Calculated results with some random noise added

GaN, Cd<sub>Ga</sub>-Si<sub>Ga</sub> pair by approximate HSE06 → binding energy for Cd<sub>Ga</sub><sup>-1</sup> + Si<sub>Ga</sub><sup>+1</sup> -> (Cd<sub>Ga</sub>-Si<sub>Ga</sub>)<sup>0</sup> (> 0 is attractive) 0.78 eV
AlAs, Be<sub>Al</sub>-H<sub>i</sub> pair by approximate HSE06 → binding energy for neutral defects (> 0 is attractive) 2.6 eV
hexagonal La2O3 [P-3m1], Al on La's site next to Si on La's site by approximate HSE06 → binding energy for Fermi energy at mid-gap (> 0 is attractive) -0.22 eV
zinc-blende CSi, B<sub>Si</sub>-N<sub>C</sub> pair by approximate HSE06 → binding energy for neutral defects (> 0 is attractive) 2.94 eV
AlN, Ca<sub>Al</sub>-Ga<sub>Al</sub> pair by approximate HSE06 → binding energy for Ca<sub>Al</sub><sup>-1</sup> + Ga<sub>Al</sub><sup>0</sup> -> (Ca<sub>Al</sub>-Ga<sub>Al</sub>)<sup>-1</sup> (> 0 is attractive) 0.07 eV
m-O<sub>2</sub>Zr, Ti<sub>Zr</sub>-O<sub>i</sub> pair by approximate HSE06 → binding energy for Fermi energy at mid-gap (> 0 is attractive) 0.2 eV
baddeleyite-type HfO<sub>2</sub>, Si<sub>Hf</sub>-Y<sub>Hf</sub> pair by approximate HSE06 → binding energy for neutral defects (> 0 is attractive) 0.8 eV
zinc-blende InP [F-43m], O on P's site next to a vacancy of P by approximate HSE06 (remark: the host may rearrange around O_P–v_P(0)) → binding energy for neutral defects (> 0 is attractive) 1.15 eV
CuAu-type As<sub>2</sub>GaIn, S<sub>As</sub>-V<sub>As</sub> pair, an ordered alloy by approximate HSE06 → binding energy for neutral defects (> 0 is attractive) -0.78 eV
GaP, N<sub>P</sub>-O<sub>P</sub> pair by approximate HSE06 → binding energy for N<sub>P</sub><sup>0</sup> + O<sub>P</sub><sup>-1</sup> -> (N<sub>P</sub>-O<sub>P</sub>)<sup>-1</sup> (> 0 is attractive) 0.49 eV
HfO<sub>4</sub>Zr [Pc, No. 7], Sr<sub>Hf</sub>-H<sub>i</sub> pair, an ordered alloy by approximate HSE06 (remark: the host may rearrange around Sr_Hf–H_i(+2); the host may rearrange around Sr_Hf(+1)) → binding energy for Sr<sub>Hf</sub><sup>+1</sup> + H<sub>i</sub><sup>+1</sup> -> (Sr<sub>Hf</sub>-H<sub>i</sub>)<sup>+2</sup> (> 0 is attractive) -0.04 eV
Si, Al<sub>Si</sub>-Zn<sub>Si</sub> pair by approximate HSE06 → binding energy for Al<sub>Si</sub><sup>-1</sup> + Zn<sub>Si</sub><sup>0</sup> -> (Al<sub>Si</sub>-Zn<sub>Si</sub>)<sup>-1</sup> (> 0 is attractive) 0.72 eV
alpha-Al<sub>2</sub>O<sub>3</sub> [R-3c, No. 167], Ge<sub>Al</sub>-V<sub>O</sub> pair by approximate HSE06 (remark: Ge_Al–v_O can rearrange into a lower defect) → binding energy for Ge<sub>Al</sub><sup>0</sup> + V<sub>O</sub><sup>0</sup> -> (Ge<sub>Al</sub>-V<sub>O</sub>)<sup>0</sup> (> 0 is attractive) 2.11 eV
2H-Se<sub>2</sub>W, Mo<sub>W</sub>-P<sub>Se</sub> pair by approximate HSE06 → binding energy for Mo<sub>W</sub><sup>0</sup> + P<sub>Se</sub><sup>0</sup> -> (Mo<sub>W</sub>-P<sub>Se</sub>)<sup>0</sup> (> 0 is attractive) -0.19 eV
zinc-blende GaAs [F-43m], In on Ga's site next to Se on As's site by approximate HSE06 → binding energy for In<sub>Ga</sub><sup>0</sup> + Se<sub>As</sub><sup>+1</sup> -> (In<sub>Ga</sub>-Se<sub>As</sub>)<sup>+1</sup> (> 0 is attractive) -0.02 eV
rhombohedral AlLaO<sub>3</sub>, V<sub>La</sub>-H<sub>i</sub> pair by approximate HSE06 (remark: the host may rearrange around v_La–H_i(0)) → binding energy for neutral defects (> 0 is attractive) 6.76 eV